tetragonal Ba3BN3 [P4/mmm], N_i defect, growth conditions giving the lowest defect formation energy by ML-r2SCAN with HSE06 band edges (remark: further charges may be stable) => formation energy with Fermi level at valence band top (charge 0) 1.7 eV
orthorhombic Cs2WS4 [Pnnm], H_i defect, growth conditions giving the lowest defect formation energy by ML-r2SCAN+rVV10 with HSE06 band edges (remark: further charges may be stable) => formation energy with Fermi level at valence band top (charge 0) 2.0 eV
cubic Cu3TaS4 [P-43m], Ta_i defect, growth conditions giving the lowest defect formation energy by ML-r2SCAN with HSE06 band edges (remark: further charges may be stable) => formation energy with Fermi level at valence band top (charge 0) 5.3 eV
tetragonal Cd2GeSiP4 [I-4], C_P defect, growth conditions giving the lowest defect formation energy by ML-r2SCAN with HSE06 band edges (remark: further charges may be stable) => formation energy with Fermi level at valence band top (charge 0) 3.1 eV